CaGaO(CoO<sub>3</sub>) (Ccc2), Ga on the Co site by ML-DD-RSH-CAM (remark: further charges may be stable) => trap level E<sub>t</sub> − E<sub>v</sub> (-/0) 4.4 eV
a-Si<sub>0.85</sub>Sr<sub>0.15</sub>O<sub>0.831</sub>N<sub>0.68</sub> by ML-r2SCAN with HSE06's shift (remark: a learned potential made the glass; this method failed a lab check) => estimated Tauc gap 5.1 eV
TiTaCo<sub>2</sub> (P4/mmm), (103) slab by ML-DFT (r2SCAN) => electron work function 4.1 eV
Cs<sub>2</sub>NpCl<sub>4</sub>F<sub>2</sub> (I4/mmm) by ML-hybrid DFT (HSE06) => estimated energy gap 3.8 eV
AcTiO3 (Pm-3m) by ML-hybrid DFT (HSE06) => estimated energy gap 0.1 eV
crystalline Zr3Mg on amorphous Al2O3 with 2 O/nm² between them by ML-DFT (r2SCAN) (remark: a learned potential made the glass; this method failed a lab check) => effective metal work function 3.5 eV
FrBiMnCl6 (P312) by ML-r2SCAN+U+rVV10 => conduction-band effective mass 1.2 m_e
CsGeON (Pca2<sub>1</sub>), O on the N site by ML-hybrid DFT (HSE06) (remark: further charges may be stable) => trap level E<sub>t</sub> − E<sub>v</sub> (0/+) 3.5 eV
Ca<sub>2</sub>V<sub>6</sub>MoO<sub>13</sub>F<sub>4</sub> (I4/mmm), (001) slab, from the bulk band edges by ML-hybrid DFT (HSE06) => VBM depth below vacuum 5.6 eV
Fe13Ni3 (Amm2) by ML-DFT (r2SCAN) => Drude plasma frequency 5.7 eV
β-In0.25Ga1.75O3/β-Al1.5Ga0.5O3 on β-Al2O3(010) by an ML model of a dielectric-dependent hybrid+SOC (remark: this method failed a lab check) => barrier height for electrons going from the first layer to the second layer 1.9 eV
Zr<sub>6</sub>CoNi (Amm2), (001) slab by ML-DFT (r2SCAN) => adsorption energy E<sub>ads</sub> of O at the r2SCAN level -3.5 eV